However they are worded, all statements below give machine-learned estimates of the named method's results, not calculations or measurements. Some random noise has been added.

[ML-r2SCAN] The interfacial segregation energy (energy at the preferred interface site, taking the semiconductor interior as zero) for interstitial sulfur at the boundary between Ge(100) and a film of Yb3Si5 (remark: an idealized interface) is about -1.95 eV.
Q: What is the ML-HSE06 complex binding energy for neutral pair from neutral constituents (energy released on pairing) for a fluorine interstitial neighboring silicon-site cadmium (F<sub>i</sub>–Cd<sub>Si</sub>) in zinc-blende Si<sub>0.5</sub>Ge<sub>0.5</sub> (F-43m, ordered alloy structure)? A: 0.78 eV.
The ML-HSE06 pairing energy for neutral pair from neutral constituents (energy cost of separating the pair) for Hf in an interstitial position neighboring Na in an interstitial position in elemental silicon (Si) is 1.1 eV.
For Pt_Si-Mnᵢ in diamond cubic Si (Fd3̄m), the association energy (positive = bound) for neutral pair from neutral constituents at the ML-HSE06 level of theory is 2.1 eV.
Property: work of separation after relaxation; system: the interface between Al(111) and HfC(110) (rock salt type) containing chlorine at an areal density of 4.4 nm^-2 (remark: this method has passed no lab check, and failed one on pairs that react); ML-r2SCAN+rVV10 value: about 2.4 J m-2.
When Fe on Si's site next to Nb on Si's site in zinc-blende SiGe (F-43m, an ordered alloy) is treated with ML-HSE06, the pairing energy for neutral pair from neutral constituents (> 0 is attractive) is 1.0 eV.
Note on a cluster of one S and three Te substituted next to a vacancy in Si: total binding energy (energy released on assembling the neutral cluster from isolated neutral defects) with ML-HSE06 is 11.5 eV.
